Sc4BaO7 [P6_3/m], Ba/Sc site exchange, charge: 0; ML-r2SCAN; total energy change on exchanging the positions of two nearby atoms: 3.98 eV
Zn2Ag9K [I4_1/amd], Zn/K site exchange, charge: 0; ML-r2SCAN; total energy change on exchanging the positions of two nearby atoms: 1.61 eV
ordered BeSnSb1.5P0.5 [C2], Be/Sn site exchange, charge: 0; ML-r2SCAN; total energy change on exchanging the positions of two nearby atoms: 0.96 eV
lutetium orthovanadate (LuVO4) [P2_1/c], Lu/V site exchange, charge: 0; ML-r2SCAN; total energy change on exchanging the positions of two nearby atoms: 4.50 eV
HfBi12O20 [I23], Bi/Hf site exchange, charge: 0; ML-r2SCAN; total energy change on exchanging the positions of two nearby atoms: 1.06 eV
copper(II) tantalate (CuTa2O6) [Cmmm], Ta/Cu site exchange, charge: 0; ML-r2SCAN+U; total energy change on exchanging the positions of two nearby atoms: 1.31 eV
ordered NiSn0.5Si0.5 [Fm-3m], Si/Sn site exchange, charge: 0; ML-r2SCAN; total energy change on exchanging the positions of two nearby atoms: 0.10 eV
Ni2Mn [Fd-3m], Ni/Mn site exchange, charge: 0; ML-r2SCAN; total energy change on exchanging the positions of two nearby atoms: 0.67 eV
strontium nickel molybdate (Sr2NiMoO6) [Fm-3m], Mo/Ni site exchange, charge: 0; ML-r2SCAN+U; total energy change on exchanging the positions of two nearby atoms: 3.02 eV
NpCrO4 [C2/m], Cr/Np site exchange, charge: 0; ML-r2SCAN; total energy change on exchanging the positions of two nearby atoms: 2.41 eV
Bi3Sc5 [Pnma], Sc/Bi site exchange, charge: 0; ML-r2SCAN; total energy change on exchanging the positions of two nearby atoms: 2.76 eV
Pb3Ti4N [R-3m], Pb/N site exchange, charge: 0; ML-r2SCAN; total energy change on exchanging the positions of two nearby atoms: 2.95 eV